# ML estimates for real and hypothetical materials

With ML-r²SCAN, we obtain for RbThF5 (Pbcm) a static dielectric constant κ of 9.7. With ML-r²SCANh, we obtain for Bi2BP3O12 (P6_3/m) a static dielectric constant κ of 13.4. Calculations on AgCuAl2O4 (P-6m2) with ML-r²SCAN yield a static dielectric constant κ of 9.5. Calculations on Zn2In2O5 (P6_3/mmc) with ML-r²SCAN yield a static dielectric constant κ of 11.8.